Within ML-r²SCAN, Y14N9S5 (space group R-3m) is found to have a ΔHf of -2.10 eV atom⁻¹.

YCoO(BO3) (space group Pnma) was studied in ML-r²SCAN, where its mh* equals 7.9 m₀.

Within ML-r²SCAN, the neutral scandium vacancy (V_Sc) in Sc3C8 (space group C2/c) (Sc-rich) is found to have an E_f of 4.40 eV.

The (111) surface of Ca2BeAl (space group Fm-3m) was studied in ML-r²SCAN, where its surface energy per unit area equals 0.68 J/m2.